Machine-learning estimates, not calculations

## 3C-SiC, beryllium–boron complex (BeSi–BC)
ML-estimated DFT-HSE06 results
binding energy (positive if they attract) (B_C(-1) + Be_Si(-1) → B_C–Be_Si(-2)): 0.21 eV

## monoclinic HfO2, manganese–scandium complex (Mn_i–Sc_Hf)
surrogate DFT-HSE06 results
binding energy (positive if they attract) (Sc_Hf(-1) + Mn_i(+1) → Sc_Hf–Mn_i(0)): 0.57 eV

## monoclinic ZrO2 [P21/c], Cl on O's site next to interstitial Co
ML-DFT-HSE06 results
binding energy (positive if they attract) (Fermi level at the host's own trapped hole's level): -1.07 eV

## tetragonal SrTiO3 [#140], iron–zinc complex (Fe_i–Zn_Sr)
ML-DFT-HSE06 results
binding energy (positive if they attract) (Zn_Sr(0) + Fe_i(0) → Zn_Sr–Fe_i(0)): 0.7 eV

## alpha-quartz SiO2, lithium–scandium complex (Li_i–Sc_Si)
surrogate DFT-HSE06 results
binding energy (positive if they attract) (Sc_Si(-1) + Li_i(-1) → Sc_Si–Li_i(-2)): 0.01 eV

## hexagonal La2O3, silicon–carbon complex (SiLa–CLa)
ML-DFT-HSE06 results
binding energy (positive if they attract) (C_La(+2) + Si_La(+1) → C_La–Si_La(+3)): 0.75 eV

## beta-Ga2O3, nickel–fluorine complex (Ni_i–F_O)
ML-DFT-HSE06 results
binding energy (positive if they attract) (between neutral defects): 0.21 eV

## Si2N2O [#36], vacancy–beryllium complex (VN–BeSi)
ML-estimated DFT-HSE06 results
binding energy (positive if they attract) (Be_Si(-2) + v_N(0) → Be_Si–v_N(-2)): 0.83 eV

## InGaZnO4 [#10], fluorine–zirconium complex (F_i–Zr_Zn), ordered alloy phase
ML-predicted DFT-HSE06 results
binding energy (positive if they attract) (Zr_Zn(+2) + F_i(-1) → Zr_Zn–F_i(+1)): 1.07 eV

## cubic Y2O3 [Ia-3], F on O's site next to Ta on Y's site
ML-predicted DFT-HSE06 results
binding energy (positive if they attract) (Fermi level at mid-gap): -0.47 eV

## wurtzite AlN [#186], nitrogen–indium complex (N_i–In_Al)
ML-estimated DFT-HSE06 results
binding energy (positive if they attract) (In_Al(0) + N_i(0) → In_Al–N_i(0)): -0.12 eV

## anatase TiO2 [I41/amd], Sc on Ti's site next to Y on Ti's site
ML-estimated DFT-HSE06 results
binding energy (positive if they attract) (Sc_Ti(-1) + Y_Ti(+1) → Sc_Ti–Y_Ti(0)): 0.41 eV

## diamond cubic Si [Fd-3m], Au on Si's site next to Pt on Si's site
estimated DFT-HSE06 results
binding energy (positive if they attract) (between neutral defects): 1.48 eV

## wurtzite ZnO [#186], tantalum–gallium complex (TaZn–GaZn)
ML-predicted DFT-HSE06 results
binding energy (positive if they attract) (Fermi level at mid-gap): -1.26 eV

## α-Al2O3 [#167], copper–copper complex (Cu_i–Cu_i)
estimated DFT-HSE06 results
binding energy (positive if they attract) (Cu_i(-1) + Cu_i(-1) → Cu_i–Cu_i(-2)): 0.74 eV

## tetragonal rutile SnO2, chlorine–indium complex (Cl_i–In_Sn)
surrogate DFT-HSE06 results
binding energy (positive if they attract) (In_Sn(-1) + Cl_i(+1) → In_Sn–Cl_i(0)): 0.76 eV

## zincblende InP, phosphorus–niobium complex (PIn–NbIn)
estimated DFT-HSE06 results
binding energy (positive if they attract) (Nb_In(0) + P_In(0) → Nb_In–P_In(0)): 0.48 eV

## rhombohedral LaAlO3, cobalt–arsenic complex (Co_i–As_La)
ML-predicted DFT-HSE06 results
binding energy (positive if they attract) (As_La(0) + Co_i(+1) → As_La–Co_i(+1)): 1.23 eV

## 2H-WSe2 [P63/mmc], La on W's site next to interstitial H
estimated DFT-HSE06 results
binding energy (positive if they attract) (Fermi level at the conduction band's bottom): 0.92 eV

## wurtzite GaN [P63mc], Cl on N's site next to interstitial Ni
ML-DFT-HSE06 results
binding energy (positive if they attract) (Cl_N(+2) + Ni_i(+2) → Cl_N–Ni_i(+4)): -1.94 eV

## cubic GaAs, oxygen–beryllium complex (O_i–Be_Ga)
ML-predicted DFT-HSE06 results
binding energy (positive if they attract) (Be_Ga(-1) + O_i(0) → Be_Ga–O_i(-1)): 0.35 eV

## hexagonal BN, hydrogen–hafnium complex (H_i–Hf_B)
surrogate DFT-HSE06 results
binding energy (positive if they attract) (Fermi level at the valence band's top): 0.02 eV

## CuAu-I ordered In0.5Ga0.5As, nitrogen–carbon complex (NAs–CGa), ordered alloy phase
ML-DFT-HSE06 results
binding energy (positive if they attract) (C_Ga(+1) + N_As(0) + e⁻ → C_Ga–N_As(0)): 0.06 eV

## wurtzite BeO, silicon–carbon complex (SiBe–CBe)
ML-predicted DFT-HSE06 results
binding energy (positive if they attract) (C_Be(0) + Si_Be(0) → C_Be–Si_Be(0)): 2.09 eV

## beta-Si3N4 [#176], sodium–boron complex (NaSi–BSi)
ML-DFT-HSE06 results
binding energy (positive if they attract) (between neutral defects): 1.48 eV

## zincblende Si0.5Ge0.5, boron–silver complex (BGe–AgSi), ordered alloy phase
ML-DFT-HSE06 results
binding energy (positive if they attract) (Ag_Si(-1) + B_Ge(-1) → Ag_Si–B_Ge(-2)): -0.04 eV

## bixbyite In2O3, sodium–hafnium complex (Na_i–Hf_In)
ML-DFT-HSE06 results
binding energy (positive if they attract) (Fermi level at the conduction band's bottom): -0.32 eV

## C [#227], tin–scandium complex (SnC–ScC)
ML-predicted DFT-HSE06 results
binding energy (positive if they attract) (Sc_C(-1) + Sn_C(0) → Sc_C–Sn_C(-1)): -0.69 eV

## ZrSiO4 [#141], lanthanum–potassium complex (LaSi–KSi)
estimated DFT-HSE06 results
binding energy (positive if they attract) (between neutral defects): 0.85 eV

## alpha-quartz GeO2 [#152], gallium–arsenic complex (GaGe–AsO)
ML-DFT-HSE06 results
binding energy (positive if they attract) (As_O(-1) + Ga_Ge(-1) → As_O–Ga_Ge(-2)): -0.7 eV

## zincblende AlAs [#216], magnesium–lanthanum complex (MgAl–LaAl)
ML-estimated DFT-HSE06 results
binding energy (positive if they attract) (between neutral defects): 0.1 eV

## zincblende GaP [#216], nitrogen–selenium complex (N_i–Se_P)
ML-estimated DFT-HSE06 results
binding energy (positive if they attract) (Se_P(+1) + N_i(0) → Se_P–N_i(+1)): -0.01 eV